Approximate values: calculated results with some random noise added.

According to approximate r²SCAN, the (0/2−) defect level above the top of the valence band for Mg on Zr's site next to Ti on Zr's site in monoclinic ZrO2 (P21/c) equals about 0.27 eV.
The predicted (3+/2+) defect level above the top of the valence band for a defect pair of a La-on-Al substitution and an O monovacancy in alpha-Al$_{2}$O$_{3}$ (remark: a lower state of La_Al–v_O(+3) may be missing), using approximate HSE06, is 0.12 eV.
According to approximate PBE0, the (+/−) defect level above the top of the valence band for a defect pair of a Ga-on-Al substitution and a Si-on-Al substitution in theta-Al$_{2}$O$_{3}$ equals about 5.93 eV.
The approximate PBE0 (−/3−) defect level above the top of the valence band for a defect pair of a Ge-on-Si substitution and a P-on-Si substitution in beta-Si$_{3}$N$_{4}$ (remark: Ge_Si–P_Si(-3) has rearranged away from the named sites; some electrons of Ge_Si–P_Si(-3) may be the host's own) is 5.61 eV.
For C on O's site next to a vacancy of O in monoclinic ZrO2 (P21/c), the acceptor ionization energy (0/−) at the approximate PBE0 level of theory is about 4.7 eV.
This section concerns an O monovacancy in cubic Sc$_{2}$O$_{3}$ (remark: at or just beyond a band edge in HSE06), whose (−/2−) defect level above the top of the valence band in approximate PBE0 is about 5.7 eV.
In the case of a defect pair of a C-on-O substitution and a Nb-on-Hf substitution in m-HfO$_{2}$, the (2−/3−) defect level above the top of the valence band from approximate HSE06 is about 4.9 eV.
The table lists the approximate r²SCAN acceptor ionization energy (0/−) for Ge on Al's site next to a vacancy of O in alpha-Al2O3 (R-3c) (remark: Ge_Al–v_O can rearrange into a lower defect) as 5.07 eV.
According to approximate r²SCAN, the (−/2−) defect level above the top of the valence band for a defect pair of a N-on-O substitution and an O monovacancy in Hf1 O4 Zr1 (Pc, chemically ordered alloy) (remark: a level of N_O–v_O may be missing) equals about 4.60 eV.
Within the approximate r²SCAN approximation, the acceptor ionization energy (0/−) for Cu on Zn's site next to Na on Zn's site in wurtzite ZnO (P63mc) takes the value about -0.10 eV.
Our approximate HSE06 estimate of the (2+/2−) defect level above the top of the valence band for a defect pair of a N-on-Te substitution and a N-on-Te substitution in Te1 Zn1 (remark: the host may rearrange around N_Te–N_Te(+2)) is 0.9 eV.
Applied to a Hf monovacancy in monoclinic HfO$_{2}$ (remark: the host may rearrange around v_Hf(-1); v_Hf(-4) may not be converged), approximate PBE0 gives the (−/4−) defect level above the top of the valence band as about 2.64 eV.
The acceptor ionization energy (0/−) that approximate HSE06 assigns to a defect pair of a Ge-on-Zr substitution and an interstitial F atom in monoclinic ZrO$_{2}$ (remark: Ge_Zr–F_i can rearrange into a lower defect) is 1.3 eV.
